{"formula": "tetragonal PtV2Y", "sg": "#131", "xc": "ML-r²SCAN", "reflectivity for light of wavelength 650 nm [%]": 62.6}
{"formula": "triclinic Al8PdRh2", "sg": "#2", "xc": "ML-r²SCAN", "reflectivity for light of wavelength 650 nm [%]": 52.9}
{"formula": "tetragonal SnMnY2N", "sg": "#123", "xc": "ML-r²SCAN", "reflectivity for light of wavelength 650 nm [%]": 45.9}
{"formula": "hexagonal Ga3PtRu2Mg3", "sg": "#189", "xc": "ML-r²SCAN", "reflectivity for light of wavelength 650 nm [%]": 54.4}